Sr6N3Br2F (C2/c); ML-r2SCAN shifted to the HSE06 gap; Abbe number Vd: 10
Zr3Mn3Sb10P2 (P4mm); ML-r2SCAN+rVV10; average acoustic velocity: 2.8 km s⁻¹
Sn5Al5Zr2Nd2 (C2); ML-r²SCAN; atomization energy per atom: 4.3 eV atom⁻¹
Pb(001) on Si2N2O(010) (sinoite structure); ML-r2SCAN+rVV10; equilibrium interface separation deq: 2.2 angstrom
PbMg5Li3Sb3 (R3m); ML-r2SCAN+rVV10; predicted lowest direct bandgap: 1.0 eV
Mn2RbO4 (P-1); ML-r2SCAN+U; VB1–VB2 splitting in the spin channel of the VBM: 0.79 eV
Au2VTa6 (P-62m); ML-r²SCAN; P(EF): 0 %
Y3Rh4In4 (Immm); ML-r²SCAN; stiffness matrix element C66: 48 GPa